Calculated results with some random noise added

1. monoclinic HfO2 (P21/c), Sc on Hf's site next to Ta on Hf's site: approximate HSE06 pairing energy (positive = bound) for Sc_Hf (q = -1) + Ta_Hf (q = +1) → (Sc_Hf–Ta_Hf) (q = 0) 0.45 eV
2. α-alumina, defect pair of a Zr dopant on an Al site and a C dopant on an O site (Zr_Al–C_O): approximate HSE06 (remark: C_O–Zr_Al(-2) is lower with its parts further apart; C_O–Zr_Al(-2) has rearranged away from the named sites; the host may rearrange around C_O–Zr_Al(-2)) pairing energy (positive = bound) for C_O (q = -2) + Zr_Al (q = 0) → (C_O–Zr_Al) (q = -2) 0.73 eV
3. silicon, defect pair of substitutional In and substitutional Al (In_Si–Al_Si): approximate HSE06 pairing energy (positive = bound) for Al_Si (q = -1) + In_Si (q = 0) + h⁺ → (Al_Si–In_Si) (q = 0) 1.14 eV